Approximate values from a learned model (not first-principles results).

[ML-r2SCAN] LaYP2O8 (Pnnn), at T = 300 K: lattice thermal conductivity κ_L = 3.6 W/(m K)
[ML-r2SCAN] Ba2O2(O2) (Immm), at 300 K: lattice thermal conductivity κ_L = 3.56 W/(m K)
[ML-r2SCAN+U] AgZnFeF6 (P-31c), at T = 300 K: lattice thermal conductivity κ_L = 1.48 W/(m K)
[ML-r2SCAN] TiCoOsAl (F-43m), at T = 300 K: lattice thermal conductivity κ_L = 31.5 W/(m K)
[ML-r2SCAN+U] SrEr2NiO5 (Immm), at 300 K: lattice thermal conductivity κ_L = 2.68 W/(m K)
[ML-r2SCAN] BeGa2Se4 (P-42m), at T = 300 K: lattice thermal conductivity κ_L = 14.5 W/(m K)
[ML-r2SCAN] CrSbO4 (I41md), at 300 K: lattice thermal conductivity κ_L = 40 W/(m K)
[ML-r2SCAN+rVV10] K2FeSe2 (Immm), at T = 300 K: lattice thermal conductivity κ_L = 1.77 W/(m K)
[ML-r2SCAN] Sr2La2Cr3SbO12 (C2/m), at 300 K: lattice thermal conductivity κ_L = 4.2 W/(m K)
[ML-r2SCAN] BaVF7 (Amm2), at 300 K: lattice thermal conductivity κ_L = 0.78 W/(m K)
[ML-r2SCAN+rVV10] Ag2SbPS4 (P1), at 300 K: lattice thermal conductivity κ_L = 0.58 W/(m K)
[ML-r2SCAN+U] Mg2Mn3O8 (C2/m), at 300 K: lattice thermal conductivity κ_L = 18.7 W/(m K)
[ML-r2SCAN+U] BaGd3Al3TiO12 (Pmc21), at T = 300 K: lattice thermal conductivity κ_L = 5.2 W/(m K)
[ML-r2SCAN+U] SrMn3(As2O7)2 (P21/c), at T = 300 K: lattice thermal conductivity κ_L = 1.91 W/(m K)
[ML-r2SCAN] Ca2GeO4 (dicalcium germanate) (Cmce), at T = 300 K: lattice thermal conductivity κ_L = 8.7 W/(m K)
[ML-r2SCAN+rVV10] InAlTeS2 (Cmc21), at T = 300 K: lattice thermal conductivity κ_L = 3.8 W/(m K)